# Predictions of a model fitted to DFT for materials that may not exist

* BaSr7Ca4Cl24 [C2/c]: ML-r²SCAN+rVV10 electron effective mass m* 1.0 m_0
* hexagonal KNO₂ [P6₃/mmc]: ML-r2SCAN electron effective mass m* 4 m_0
* tetragonal K₅CoO₂S [P4/mmm]: ML-HSE06 with spin-orbit coupling where it matters, over all directions electron effective mass m* 0.9 m_0
* orthorhombic CdAs₂F₈ [Cmce]: ML-r²SCAN+rVV10 electron effective mass m* 1.3 m_0
* tetragonal AgCuHgGeS₄ [I4̄]: ML-r2SCAN electron effective mass m* 0.10 m_0
* rhombohedral Hf(SO₄)₂ [R3]: ML-r2SCAN electron effective mass m* 3 m_0
* monoclinic LaMn₃Ga₄O₁₂ [Cm]: ML-r²SCAN+U electron effective mass m* 4 m_0
* KNpVFe6O14 [R3]: ML-r2SCAN electron effective mass m* 6 m_0
* orthorhombic K₂MgPb [Cmcm]: ML-r2SCAN electron effective mass m* 0.17 m_0
* C14H20N2O3 [C2]: ML-r²SCAN+rVV10 electron effective mass m* 7 m_0
* Na4HfPbO6 [C2]: ML-r2SCAN electron effective mass m* 0.5 m_0
* monoclinic Cs₂AsTe₃ [C2/m]: ML-r²SCAN+rVV10 electron effective mass m* 0.5 m_0